Formula	Space group	Case	Theory	Antisite pair formation energy (nearby sites) [eV]
tetragonal Bi₂Cu₂O₂SeHf	P4mm, tetragonal	Bi_Cu + Cu_Bi antisite pair, charge: 0	ML-r2SCAN meta-GGA	2.70